Surrogate-model predictions

compound	symmetry	case	method	remark	result
α-Al2O3	R-3c	C_O substitutional defect adjacent to Te on the O sublattice	ML-HSE06	shallow levels aren't counted	E_C − ε(+3/+2) 6.25 eV
β-Si3N4	P63/m	N at an interstitial site paired with the Be_Si substitutional defect at nearest-neighbour distance	ML-HSE06	shallow levels aren't counted	charge transition level (-2/-3) below the conduction band minimum 1.62 eV
rutile (TiO2)	-	C on Ti's site next to P on O's site	surrogate HSE06	shallow levels aren't counted	+7/+5 transition level relative to the CBM (downward) 2.25 eV
4H-SiC	P63mc	complex of As occupying one C site and substitutional S on the C site at nearest-neighbour separation	estimated HSE06	shallow levels aren't counted	+1/0 thermodynamic level below the CBM 0.02 eV
2H-AlN	-	As on N's site next to Ca on Al's site	ML-estimated HSE06	shallow levels aren't counted	transition level below conduction band (0/-1) 3.26 eV
2H-WSe2	P63/mmc	Mg substituting for W in the first coordination shell of substitutional Mn on the W site	surrogate HSE06	shallow levels aren't counted	distance of the -1/-2 level below the conduction band 0.59 eV
alpha-quartz SiO2	P3221	Sb on Si's site next to interstitial N	ML-HSE06	shallow levels aren't counted	+2/+1 thermodynamic level below the CBM 6.95 eV
cubic Y2O3	Ia-3	Hf on the Y sublattice next to Be substituting for Y	ML-HSE06	shallow levels aren't counted	energy of the +1/0 transition below the conduction band bottom 4.66 eV
monoclinic HfO2	P21/c	As occupying one O site directly beside substitutional Sc on the Hf site	ML-estimated HSE06	shallow levels aren't counted	charge transition level (+1/0) below the conduction band minimum 3.18 eV
zinc-blende GaP	-	B_Ga substitutional defect immediately neighbouring the P monovacancy	ML-predicted HSE06	shallow levels aren't counted	-2/-3 transition level relative to the CBM (downward) 0.05 eV
zinc-blende ZnTe	-	C_Te substitution paired with N at a Te site	surrogate HSE06	shallow levels aren't counted	transition level below conduction band (-1/-3) 1.58 eV
zinc-blende ZnSe	-	substitutional Ag on the Zn site paired with interstitial H at nearest-neighbour distance	ML-estimated HSE06	shallow levels aren't counted	transition level below conduction band (0/-2) 0.1 eV
diamond-cubic Ge	Fd-3m	Ga occupying one Ge site as a nearest neighbour of the Pd_Ge substitutional defect	ML-estimated HSE06	shallow levels aren't counted	0/-1 transition level relative to the CBM (downward) 0.42 eV
orthorhombic Si2N2O	-	Cl_O-Ga_O complex	surrogate HSE06	shallow levels aren't counted	+2/+1 transition level relative to the CBM (downward) 4.75 eV
bixbyite In2O3	-	lanthanum atom occupying an indium site paired with interstitial oxygen	surrogate HSE06	shallow levels aren't counted	transition level below conduction band (+2/+1) 1.93 eV
hexagonal La2O3	P-3m1	Al_La-C_O complex	estimated HSE06	shallow levels aren't counted	transition level below conduction band (+2/0) 2.03 eV